Estimates for ideal, clean interfaces

ML-r2SCAN+rVV10 gives Cu3NbSe4(100) [P-43m] with a HfO2(001) [P42/nmc] overlayer a work of separation (WoS) of 0.64 J m-2.

ML-r2SCAN+rVV10 gives YSi2(10-10) [P6/mmm] with a Rh2P(111) [Fm-3m] overlayer a work of separation (WoS) of 2.71 J m-2.